Formula & Space group & Functional & Remark & Result \\
\hline
tantalum barium titanium oxide glass (Ta$_{0.84}$Ba$_{0.14}$Ti$_{0.02}$O$_{2.28}$) & - & ML-r2SCAN with HSE06's shift & a learned potential made the glass; this method failed a lab check & predicted optical band gap (Tauc) 4.7 eV \\
LiLuF4 & I41/a & ML-r2SCAN and HSE06 & - & ε$_{inf}$ 2.2 \\
monolayer arsenene/Pd(110) & - & ML-r2SCAN+rVV10 & - & work per unit area to rigidly separate the interface 2.6 J/m² \\
Mg2Sn2Sb3N & C2 & ML-r2SCAN+rVV10 & - & shear modulus 21 GPa \\